Properties predicted by machine learning for possibly hypothetical materials

| crystal | space group | method | result |
|---|---|---|---|
| TlLaS2 | R-3m | ML-r2SCAN+rVV10 and r2SCAN | binding energy of the hole polaron 45 meV |
| C28H32Cl2MnN8O2 | P-1 | ML-r2SCAN+rVV10 | valence-band separation Ev1 − Ev2 within the VBM spin channel 0.26 eV |